Rough figures, taken from calculations and perturbed at random

compound, space group, case, functional, remark, result
anatase TiO2, I41/amd, "Sn_i migration, charge state +4", approximate DFT-r2SCAN, "In r2SCAN a form with the displaced host atom further from the guest, or the host further rearranged, lies up to 0.2 eV below the lowest compact form", migration energy (E_m) for three-dimensional transport 1.5 eV
Si, -, Sb_Si-B_Si associate, approximate DFT-HSE06, -, "complex binding energy (neutral defects, positive = bound) 1.45 eV"
ZrHfO4, Pc, "V_O-Ta_Hf associate, alloy in an ordered configuration", approximate DFT-HSE06, -, donor level (0/+) below E_c 1.29 eV
GaN, -, Be_Ga-Al_Ga associate, approximate DFT-HSE06, -, "complex binding energy (Al_Ga⁰ + Be_Ga⁻ -> (Al_Ga-Be_Ga)⁻, positive = bound) -0.23 eV"
alpha-Al2O3, R-3c, C on O's site next to Ge on Al's site, approximate DFT-HSE06, -, acceptor level (−/0) above E_v 4.46 eV
rutile GeO2, -, V_Ge-As_Ge associate, approximate DFT-HSE06, As_Ge–v_Ge can rearrange into a lower defect, triple acceptor level (3−/2−) above E_v 1.98 eV
hexagonal La2O3, P-3m1, Zr on La's site next to interstitial O, approximate DFT-HSE06, -, transition level (−/+) below E_c 3.49 eV
m-ZrO2, -, V_O-Ta_Zr associate, approximate DFT-HSE06, -, transition level (3−/−) above E_v 5.17 eV
beta-Si3N4, -, V_Si-C_Si associate, approximate DFT-HSE06, the host may rearrange around C_Si–v_Si(-2); C_Si–v_Si can rearrange into a lower defect; v_Si can rearrange into a lower defect, "complex binding energy (C_Si⁰ + V_Si²⁻ -> (C_Si-V_Si)²⁻, positive = bound) 1.43 eV"
LaAlO3, R-3c, "S migration by the vacancy mechanism, rhombohedral, on O's site, paired with a vacancy of O, charge +2", approximate DFT-r2SCAN, -, migration energy (E_m) for three-dimensional transport 1.17 eV
h-BN, P63/mmc, N on B's site next to interstitial H, approximate DFT-HSE06, some electrons of N_B–H_i(-3) may be the host's own; N_B–H_i(-3) may not be converged, triple acceptor level (3−/2−) above E_v 4.8 eV
zinc-blende SiGe, F-43m, "P on Ge's site next to P on Si's site, an ordered alloy", approximate DFT-HSE06, P_Ge–P_Si(+2) can rearrange into a lower defect; P_Ge–P_Si can rearrange into a lower defect, double donor level (+/2+) above E_v 0.19 eV